Within ML-DFT-r2SCAN, HgInRu$_{4}$Y$_{6}$ [P4/mmm] is found to have a ħω_p of 4.3 eV.
Within ML-DFT-r2SCAN, La3ThBi3 [R3c] is found to have a ħω_p of 1.8 eV.